Estimates, from a fitted model

Columns: ML-estimated lattice parameter [Å]; ML-estimated formation enthalpy per atom [eV/atom]; ML-estimated volume per atom [Å³]
IrSrGe₃ [I4mm, no. 107], 4.436 -0.55 20
Ga₅PdTm [P4/mmm, no. 123], 4.220 -0.54 17.9
Co₂S₃O₁₂ [R3̄, no. 148], 8.43 -1.42 12.2
V5Fe [Fd-3m], 5.657 -0.09 13.2
MoNiF₆ [R3̄, no. 148], 5.064 -2.51 12.9
Ga₂Mn₃Lu₃Ge [P6̄2m, no. 189], 6.97 -0.55 19.0
Ba2CeSbO6 [Fm-3m], 8.53 -3.00 15.8
Tl₂ZnS₄ [Fd3̄m, no. 227], 9.99 -0.44 24
Sm₂O₂CN₂ [P3̄m1, no. 164], 3.818 -2.32 15.0
Ni₄AlGd [P6/mmm, no. 191], 5.202 -0.49 14.2
NaRu4As12 [Im-3], 8.46 -0.35 18.1
Cu₁₇La₂ [P6₃/mmc, no. 194], 7.39 -0.10 14.5
V₂Zn₅ [P4/mbm, no. 127], 6.236 -0.07 14.3
MnAgLiS₂ [I4/mmm, no. 139], 4.429 -0.88 18.7
NiVB [P6̄2m, no. 189], 5.566 -0.55 9.7
Sr₂MnGaO₅.₈₃F₀.₁₇ [P4/mmm, no. 123], 4.307 -2.60 12.0
MnCl₅As [P4/mmm, no. 123], 6.87 -1.05 27
MoFeO₃ [R3̄, no. 148], 5.199 -1.83 10.8
HgSc₂S₀.₆₈Te₃.₃₂ [Fd3̄m, no. 227], 11.33 -1.12 29
YRbSeS [R3̄m, no. 166], 4.133 -2.09 29
Lu₆TeO₁₂ [R3̄, no. 148], 9.92 -3.41 12.9
Lu₀.₇₉Dy₀.₂₁VO₄ [I4₁/amd, no. 141], 7.15 -3.15 13.0
PrSb₂Ni [P4/nmm, no. 129], 4.367 -0.82 23
Ba2As0.7Sb0.3 [I4/mmm], 5.504 -1.02 39